Properties predicted by machine learning for real and hypothetical materials.

With ML-r2SCAN+rVV10, we obtain for YCu₅ (P6/mmm) a modulus of rigidity of 50 GPa.

Calculations on LaIr₅ on top of Ge(001) with ML-r2SCAN yield an interfacial energy of -0.75 J/m².

Calculations on a nitrogen-for-oxygen substitution in La₂TiO₅ (Pnma) with ML-r2SCAN with HSE06 band edges (remark: further charges may be stable) yield a (0/−) thermodynamic transition level above the valence band edge of 2.00 eV.

With ML-r2SCAN+rVV10, we obtain for MgHg₄Se₅ (P3m1) (remark: without LO-TO splitting) a highest phonon wavenumber at q = 0 (without LO–TO splitting) of 299 cm-1.

Calculations on Sr4GeHf3O12 (Cmmm) with ML-r2SCAN yield a predicted band gap of 4.63 eV.

With ML-r2SCAN, we obtain for amorphous Si₀.₄Al₀.₂₇Y₀.₁₉Ti₀.₁₄O₁.₇₇ (remark: a learned potential made the glass) a form. energy of -3.18 eV atom⁻¹.

Calculations on La₃AlNi₄Se₂ (R3̄m) with ML-r2SCAN yield a resistivity ρ at 300 K of 75 micro-ohm cm.

With ML-r2SCAN+rVV10 with HSE06 band edges, we obtain for GaP(110) [F4̄3m]/Sb₂Se₃(100) [Pnma] a valence band step from Sb₂Se₃ to GaP of 0.35 eV.

With ML-r2SCAN, we obtain for a BaGe₂B₆(011̄5) slab (R3m) a VBM depth below vacuum of 4.03 eV.

With ML-r2SCAN+rVV10 with HSE06 band edges, we obtain for a sodium self-interstitial in Na₂GeO₂(OH)₂·4H₂O (P1̄) (in the growth that favours it most) (remark: further charges may be stable) a defect formation energy at mid-gap of 0.66 eV.

Calculations on the AlAs₁₋ₓSbₓ (x = 0.9375)/AlSb heterojunction, (001) orientation, at the in-plane lattice constant of InAs with ML-HSE06 + spin-orbit coupling (remark: this method failed a lab check) yield a conduction band step from AlAs₀.₀₆₂₅Sb₀.₉₃₇₅ to AlSb of 0.00 eV.

Calculations on Ca₃VO₆ (Cmc2₁) with ML-GW (G₀W₀@r2SCAN) yield a predicted band gap of 2.91 eV.

With ML-r2SCAN, we obtain for Mn2Cu2O2TeSe (P21) (remark: without LO-TO splitting) a highest phonon wavenumber at q = 0 (without LO–TO splitting) of 515 cm-1.

Calculations on BaSi on amorphous Al2O3 with ML-r2SCAN (remark: a learned potential made the glass; this method failed a lab check) yield an EWF of 3.26 eV.

Calculations on a TiGe₆(201) slab (P4/nbm) with an ML model of the study of adsorption in HSE06 (starting from r2SCAN's structures) yield an E_ads(H) from HSE06 of -0.13 eV.

Calculations on Sr(001) on YOF(0001) (rhombohedral oxyfluoride structure) with ML-r2SCAN+rVV10 (remark: this method failed a lab check) yield a work of interfacial separation per unit area of 0.38 J/m².

Calculations on Li2TlSb (Fm-3m) with ML-r2SCAN+rVV10 yield a bulk elastic modulus of 35.3 GPa.

Calculations on Cs₂BeMoO₄ (P2₁/c) with ML-r2SCAN yield a high-frequency dielectric constant ε∞ (r2SCAN) of 3.59.

Calculations on Hg₄Ga₂Te₆FBr (P1) (temperature: 300) with ML-r2SCAN+rVV10 yield a mean κ_lat at 300 K with no phonon–isotope scattering (r2SCAN phonon BTE) of 0.45 W/mK.

With ML-r2SCAN on a learned potential's paths, we obtain for zirconium diffusion via vacancies in Zr₅GaIr₃ (P6₃/mcm) (path: the easiest) an E_mig of 1.15 eV.

Calculations on Pd₅B₂ on top of AlGaN₂(101̄0) with ML-r2SCAN yield an interfacial energy of 1.52 J/m².

Calculations on a BiAsO₃(110) slab (P2/c) (from the bulk band edges) with ML-r2SCAN yield a VBM depth below vacuum of 5.66 eV.

Calculations on a CaMg₅Ni₂(121) slab (Immm) with ML-r2SCAN yield a vacuum work function of 3.55 eV.

Calculations on monolayer PdS₂ supported on Rh(110) with ML-r2SCAN+rVV10 yield a rigid work of separation of 2.54 J/m².